Q: What does ML-r2SCAN+rVV10 give for Ga(HF2)F2 [C2/c]?
A: The conduction-band effective mass is 0.57 m_e.

Task: estimate the ML-r2SCAN with HSE06 band edges result for Y5Si3 on ZnO(10-10) (remark: this method failed a lab check).
Answer: electron injection barrier -0.26 eV

Q: What does ML-r2SCAN+rVV10 give for Cl2Ge15H15NO9 [P-1]?
A: The enthalpy of formation is -0.64 eV/atom.

Task: estimate the ML-r2SCAN+rVV10 result for C0.75B0.13Al0.12 glass (ρ = 2.040 g/cm³) (remark: a learned potential made the glass).
Answer: ΔE_form 0.43 eV/atom